# Approximate values from a learned model (not simulated directly)

With ML-r2SCAN+rVV10, we obtain for amorphous (SnO2)0.81(HfO2)0.12(GeO2)0.07 (remark: a learned potential made the glass) a ρ of 6.8 g/cm³.
Calculations on amorphous Ge30As7Sb23Se40 with ML-r2SCAN+rVV10 (remark: a learned potential made the glass) yield a ρ of 5.1 g/cm³.